{"compound": "Lu2OF4", "space_group": "Pca21", "method": "ML-DFT (r2SCAN)", "infrared intensity IIR of the strongest IR-active phonon [km/mol]": 405}
{"compound": "monoclinic C4H12N6", "space_group": "P2_1/c, no. 14", "method": "ML-DFT (r2SCAN)", "infrared intensity IIR of the strongest IR-active phonon [km/mol]": 871}
{"compound": "orthorhombic lithium iodate (LiIO3)", "space_group": "Pnma, no. 62", "method": "ML-DFT (r2SCAN)", "infrared intensity IIR of the strongest IR-active phonon [km/mol]": 606}
{"compound": "NdGaO3", "space_group": "Pnma", "method": "ML-DFT (r2SCAN)", "infrared intensity IIR of the strongest IR-active phonon [km/mol]": 735}
{"compound": "tetragonal zinc gallium aluminum telluride ZnGaAlTe4", "space_group": "I-4, no. 82", "method": "ML-DFT (r2SCAN)", "infrared intensity IIR of the strongest IR-active phonon [km/mol]": 457}
{"compound": "NdBO3", "space_group": "P-1", "method": "ML-DFT (r2SCAN)", "infrared intensity IIR of the strongest IR-active phonon [km/mol]": 1115}
{"compound": "monoclinic cerium manganese thallium bromide CeMn2Tl4Br11", "space_group": "C2, no. 5", "method": "ML-r²SCAN+U+rVV10 and HSE06", "infrared intensity IIR of the strongest IR-active phonon [km/mol]": 418}
{"compound": "monoclinic FeAcSb2TeSe7", "space_group": "P2_1/c, no. 14", "method": "ML-r²SCAN+U and HSE06", "infrared intensity IIR of the strongest IR-active phonon [km/mol]": 599}
{"compound": "tetragonal lanthanum aluminum bismuth oxide La3Al8BiO16", "space_group": "P4/nnc, no. 126", "method": "ML-r²SCAN+rVV10 and r²SCAN", "infrared intensity IIR of the strongest IR-active phonon [km/mol]": 3837}
{"compound": "hexagonal Ba3Se2WO9", "space_group": "P6_3/mmc, no. 194", "method": "ML-r²SCAN+U and HSE06", "infrared intensity IIR of the strongest IR-active phonon [km/mol]": 3612}
{"compound": "orthorhombic ditantalum pentoxide (Ta2O5)", "space_group": "Pmmn, no. 59", "method": "ML-DFT (r2SCAN)", "infrared intensity IIR of the strongest IR-active phonon [km/mol]": 4136}
{"compound": "monoclinic NaC2O3N2Li3", "space_group": "P2_1/m, no. 11", "method": "ML-DFT (r2SCAN)", "infrared intensity IIR of the strongest IR-active phonon [km/mol]": 1866}